compound & symmetry & theory & remark & ω$_{max}$(Γ) [cm⁻¹] \\
\hline
HoGeF7 & P21/c & ML-r2SCAN & without LO-TO splitting & 695 \\
NiSrSi & #109 & ML-r2SCAN & without LO-TO splitting & 339 \\
CoHfB$_{2}$O$_{6}$ & #148 & ML-r²SCAN+U & without LO-TO splitting & 1255 \\
Pb$_{2}$FeYC$_{2}$O$_{3}$F$_{4}$ & #6 & ML-r2SCAN & without LO-TO splitting & 1692 \\
Gd2Mo3O12 & C222 & ML-r²SCAN0 & without LO-TO splitting & 1007 \\
Al3V16Pd3 & Immm & ML-r2SCAN & without LO-TO splitting & 367 \\
Ti$_{3}$SnO$_{8}$ & #206 & ML-HSE06 & without LO-TO splitting & 817 \\
tribarium silicate & #189 & ML-r2SCAN & without LO-TO splitting & 916 \\